MoGe3P5 (Cmme) by ML-DFT-r2SCAN => maximum spin moment within an atomic sphere 0.7 μ_B
Hf2Cu2Pt2PdGa (P4/nmm) by ML-DFT-r2SCAN => maximum spin moment within an atomic sphere 0.2 μ_B
In3CuSc4 (P4/mmm) by ML-DFT-r2SCAN => maximum spin moment within an atomic sphere 0.3 μ_B
GaAuCoMn (I-4m2) by ML-DFT-r2SCAN => maximum spin moment within an atomic sphere 3.8 μ_B
CaLu2Mg2Fe4O12 (P-1) by ML-r2SCAN+U => maximum spin moment within an atomic sphere 4.0 μ_B
CoTb2B6 (I4/mcm) by ML-DFT-r2SCAN (remark: 4f moments left out) => maximum spin moment within an atomic sphere 0.8 μ_B
Pt4Rh4Ni (I4/mmm) by ML-DFT-r2SCAN => maximum spin moment within an atomic sphere 1.1 μ_B
V8Fe8Ni7Ag (Cm) by ML-DFT-r2SCAN => maximum spin moment within an atomic sphere 2.5 μ_B
RuNiBa2O6 (Fm-3m) by ML-r2SCAN+U => maximum spin moment within an atomic sphere 1.6 μ_B
Rh6Mn2Sb (C2/m) by ML-DFT-r2SCAN => maximum spin moment within an atomic sphere 3.8 μ_B
RhCu4Y16Li (P3) by ML-DFT-r2SCAN => maximum spin moment within an atomic sphere 0.1 μ_B
SrZnMnGe2O8 (P-1) by ML-r2SCAN+U => maximum spin moment within an atomic sphere 2.6 μ_B
ZnCuAg2F6 (P2_1/c) by ML-r2SCAN+U => maximum spin moment within an atomic sphere 0.8 μ_B
Sc2Pd2Mn (C2/m) by ML-DFT-r2SCAN => maximum spin moment within an atomic sphere 3.9 μ_B
Al3FeY10 (P6_3/mmc) by ML-DFT-r2SCAN => maximum spin moment within an atomic sphere 2.2 μ_B
Al2Ir2MoFeZr2 (P-4m2) by ML-DFT-r2SCAN => maximum spin moment within an atomic sphere 2.2 μ_B